single-layer Bi₂Se₃/As (011̄2) interface by ML-r2SCAN+rVV10 → unrelaxed work of adhesion 0.33 J/m²
single-layer PtSe₂/VS₂ interface by ML-r2SCAN+rVV10 → unrelaxed work of adhesion 0.31 J/m²
single-layer GaTe/Nb (110) interface by ML-r2SCAN+rVV10 → unrelaxed work of adhesion 1.38 J/m²
single-layer WS₂/Ta₂Se interface by ML-r2SCAN+rVV10 → unrelaxed work of adhesion 0.34 J/m²